Learned estimates of DFT results for materials that may not exist (not simulated directly):

At the ML-r2SCAN meta-GGA level, a (310) slab of Al1 Be1 Ta4 in I422, #97 shows an E_surf of 2.85 J m-2.
According to ML-r2SCAN meta-GGA, a dilute Al solute in Nb in Im-3m has a solution enthalpy referenced to the pure solute element of -0.75 eV.
According to ML-r²SCAN+rVV10 with HSE06 band edges, I-42d AgAlSe2(101) on P41212 TeO2(110) has a VBM of AgAlSe2 relative to TeO2 of 1.26 eV.
According to ML-r2SCAN meta-GGA, Ge1 In3 Ir6 Nb3 Ti6 in Cmcm, #63 has a formation enthalpy of -0.68 eV/atom.
At the ML-r2SCAN meta-GGA level, a (171) slab of Ca3 O1 Zn1 in Cmcm, #63 shows a work function φ of 2.84 eV.
At the ML-r2SCAN meta-GGA level, Mg1 Sb5 Zr10 in I422, #97 shows a compression modulus of 114 GPa.
At the ML-r²SCAN+rVV10 level, amorphous Ga81As19 oxide (remark: a learned potential made the glass) shows an E of 101 GPa.
At the ML-r²SCAN+rVV10 level, Al3Sc(111) on NiGe(210) (MnP structure) (remark: this method failed a lab check) shows a work of separation (WoS) of 2.33 J m-2.